Surrogate-model predictions for known or invented materials (not calculations)

Crystal	Space group	Method	Absorption cross section per unit volume of a small sphere in water from 400 to 700 nm [μm²/μm³]
BiMg2O4	C2/m, monoclinic	ML-DFT-r2SCAN	5.4
Y2Pd3Zn	R-3m	ML-DFT-r2SCAN	20
Hf2CuC	Cmcm, orthorhombic	ML-DFT-r2SCAN	17
CuRhPdSnTl	P4/nmm, tetragonal	ML-DFT-r2SCAN	21
Ca2Sb3Ga2	C2/m, monoclinic	ML-DFT-r2SCAN	8.3
LaNi2PC	Cmcm, orthorhombic	ML-DFT-r2SCAN	18
LaAg2Sb	P4/mmm, tetragonal	ML-DFT-r2SCAN	17
ScNi2Si2	I4/mmm	ML-DFT-r2SCAN	20
La2AgSn3	Fmmm	ML-DFT-r2SCAN	15
LaY2Ge3	P4/mmm, tetragonal	ML-DFT-r2SCAN	16
ScCoAl4	Pmma, orthorhombic	ML-DFT-r2SCAN	12
Sc4SnAgGa2	R-3m	ML-DFT-r2SCAN	16
La4Bi2SeN	Imma, orthorhombic	ML-r2SCAN+rVV10	10
V3Mo4	I4/mmm, tetragonal	ML-DFT-r2SCAN	10
La4MnPt2	C2/m, monoclinic	ML-DFT-r2SCAN	23
ZrAu2	I4/mmm	ML-DFT-r2SCAN	13